Estimated by a model fitted to DFT

| Crystal | Case | Functional | Result |
|---|---|---|---|
| 4H-SiC | complex of an Al_C substitution and a N_C substitution | ML-HSE06 | pair binding energy at total charge +1 0.37 eV |
| polar orthorhombic HfO2 | first-neighbour pair formed by the Hf monovacancy and La substituting for Hf | ML-estimated HSE06 | binding energy in the neutral charge state 1.28 eV |